crystal	space group	system	method	surface formation energy [J/m2]
La2TcO5	I4/m	(310) surface	ML-DFT-r2SCAN	0.93
(100)-oriented Ga3MgLa4 surface	I4/mmm	-	ML-DFT-r2SCAN	0.93
(100)-oriented BaCu2Ca2 surface	Immm	-	ML-DFT-PBEsol	0.52
(112)-oriented AgPd2Y6 surface	Immm	-	ML-DFT-r2SCAN	1.13
(101)-oriented Zn5CuTi2 surface	I4/mmm	-	ML-DFT-r2SCAN	1.76
(100)-oriented TaAu3Te4 surface	P-43m	-	ML-r²SCAN+rVV10	0.47
(111)-oriented Ga5Pd6Y3 surface	Pmmn	-	ML-DFT-r2SCAN	1.34
(12-32)-oriented Ti7HfMg8F48 surface	R-3	-	ML-DFT-r2SCAN	0.54
(100)-oriented Ba4InAs3Au7 surface	P21/c	-	ML-DFT-r2SCAN	0.57
K3IBrCl	P21/m	(102) surface	ML-r²SCAN+rVV10	0.21
GdRu4Ga4Te2	I-42m	(102) surface	ML-DFT-r2SCAN	1.32
(010)-oriented Ga4CuCrCo6 surface	Pm	-	ML-DFT-r2SCAN	1.77
Li6Sn3Te3Pt2S8	P4/mmm	(113) surface	ML-DFT-r2SCAN	0.39
(100)-oriented Pd4Cu2GaMn2Sr6S7 surface	C2	-	ML-DFT-r2SCAN	0.74
(100)-oriented Al5TiSc2P2 surface	P4/mbm	-	ML-DFT-r2SCAN	1.19
(11-1)-oriented Zn2RhTi surface	C2/c	-	ML-DFT-r2SCAN	1.68
(30-31)-oriented OPt5 surface	P6/mmm	-	ML-DFT-r2SCAN	1.32
(11-2)-oriented In4Se5 surface	P21/m	-	ML-r²SCAN+rVV10	0.39
(102)-oriented Tl2Li6SiSe6O24 surface	Pnma	-	ML-DFT-r2SCAN	0.33
(113)-oriented IrRe2ScB3 surface	Cmcm	-	ML-DFT-r2SCAN	2.51
(010)-oriented OsCuCa2O6 surface	P21/c	-	ML-r²SCAN+U	1.02
(110)-oriented InSc3 surface	P4/mmm	-	ML-r²SCAN+rVV10	1.39
La3N4	I-43d	(411) surface	ML-DFT-r2SCAN	0.77
(001)-oriented GaCo2CrC surface	P4/mmm	-	ML-DFT-r2SCAN	1.83